ML estimates for possibly hypothetical materials (not simulated directly):

formula; theory; γ_int [J m-2]
PdZn on top of GaAs(001); ML-r²SCAN; 1.0
LaIr5 on O-terminated diamond(001); ML-r²SCAN; -2.4
VCoSi on top of diamond(110); ML-r²SCAN; 4.2
Na on top of F-terminated diamond(110); ML-r²SCAN; -5.3
ErZn12 on 3C-SiC(001); ML-r²SCAN; 2.0
ScPd2Ga on top of Si(111); ML-r²SCAN; 0.2
Zr2Pd on top of InGaP2(110); ML-r²SCAN; -0.8
Zr3Ir on Cd2SeTe(001); ML-r²SCAN; -0.5
PdPb2 on top of CdSe(0001); ML-r²SCAN; 0.3
AuCu on top of ZnO(10-10); ML-r²SCAN; 1.2
AuGa2 on top of Ga2AsP(001); ML-r²SCAN; 0.8
MnAs on top of Ga2AsP(001); ML-r²SCAN; 1.9
Y3Ge5 on top of AlP(110); ML-r²SCAN; 0.1
ScPd on O-terminated diamond(001); ML-r²SCAN; -6.2
TiCu2Al on top of Si(001), with Sb segregated at the interface; ML-r²SCAN; 1.1
Ta3Sn on top of Ge(110); ML-r²SCAN; 0.7
ScPt on CdZnTe2(110); ML-r²SCAN; 0.3
Hf3Ge2 on top of N-terminated diamond(110); ML-r²SCAN; 4.7
AuIn2 on top of InAs(110); ML-r²SCAN; 0.7
TaAl3 on H-terminated diamond(110); ML-r²SCAN; 0.9
TiAl3 on InAlAs2(001); ML-r²SCAN; 0.9
YIr on top of GaAs(110); ML-r²SCAN; -0.2
YSn3 on top of AlGaAs2(001); ML-r²SCAN; 0.0
Be2Fe on CdSe(000-1); ML-r²SCAN; 1.4
PtIn2 on top of GaN(000-1); ML-r²SCAN; 1.8
YAu on top of ZnO(0001); ML-r²SCAN; -4.2
YZn12 on top of GaN(0001); ML-r²SCAN; 1.3
ScPt on ZnO(0001); ML-r²SCAN; -3.5
VPt3 on top of CdZnTe2(001); ML-r²SCAN; 0.8
ScB12 on BAs(110); ML-r²SCAN; 1.7
Au5Sn on top of Ge(001); ML-r²SCAN; 0.3
YAu on top of InGaP2(001); ML-r²SCAN; -0.7